# Approximate values from a learned model for known or invented materials (not simulated directly)

crystal & theory & remark & n-SBH [eV] \\
\hline
VAu$_2$ in contact with InAlP$_2$(001) & ML-r2SCAN with HSE06 band edges & this method failed a lab check & 1.2 \\